1. ThSe3 in bilayer form: ML-r2SCAN+rVV10 (remark: this method failed a lab check) W_sep 0.277 J m-2